# Values estimated by a neural network

Calculations on monoclinic FeK₅O₆ (space group C2/m) with ML-r2SCAN yield a total magnetic moment per atom of 0.130 μB/atom. Calculations on monoclinic Cl₈Fe₂KNa (space group C2/m) with ML-r²SCAN+rVV10 shifted to the HSE06 gap yield a refractive index n in the crystallographic c direction at λ = 589 nm of 1.78. Calculations on rhombohedral Ag₂CaIn₄Pd (space group R3̄m) with ML-r2SCAN yield a hyperbolic bandwidth of 0.000 eV. With ML-r²SCANh, we obtain for triclinic CuGa₁₆Li₁₅O₄₈ (space group P1̄) a predicted electronic band gap E_g with SOC included of 2.15 eV. With ML-r²SCAN+rVV10, we obtain for amorphous titanium-tellurium-selenium (8 at.% Ti, 48 at.% Te and 44 at.% Se) (remark: a learned potential made the glass) an average coordination number of 2.5. With ML-r²SCAN+rVV10, we obtain for Rb2PbCeSe4 (space group P2/m) a predicted electronic band gap E_g with SOC included of 0.40 eV. With ML-r2SCAN, we obtain for orthorhombic GeHfO₄ (space group P2₁2₁2) (at 300 kelvin) a 50% thermal conductivity accumulation frequency of 70.6 1/cm. Calculations on tetragonal BCoNO (space group P4/nmm) with ML-r2SCAN yield a reflectance at the dip of 25.0 %. With ML-r²SCAN with HSE06 band edges, we obtain for a S-on-Si antisite in orthorhombic Mg₂S₄Si (space group Pnma) (remark: further charges may be stable) a (0/1-) level's depth below the conduction band minimum of 1.76 eV. With ML-r²SCAN+rVV10, we obtain for triclinic F₈H₁₈I₂N₄O₂Si₂₀ (space group P1̄) an energy offset of the second conduction band from the first of 0.14 eV. With ML-r2SCAN, we obtain for CoNi4Sn5 (space group P4/mmm) a volume dependence of the magnetic moment, ∂ln m/∂ln V of 2.55. Calculations on La4Ag2Ru (space group C2/m) with ML-r2SCAN yield a percentage of solar radiation absorbed by an opaque slab of 41.4 %. With ML-r²SCAN+rVV10, we obtain for CaLa2GeO (space group P4/mmm) an absorptive part of the interband relative permittivity at 1.25 eV of 11.7. With ML-r²SCAN+U, we obtain for Be6FeMnO8 (space group P21) a specific isochoric heat capacity c_v at T = 298 K of 0.800 J/(g K). With ML-r2SCAN, we obtain for Ni2AlBi4 (space group C2/m) an elastic constant C66 of 26.8 GPa. Calculations on triclinic C₁₄H₁₃BN₆ORuS (space group P1̄) with ML-r²SCAN+rVV10 yield an E_coh of 5.12 eV per atom.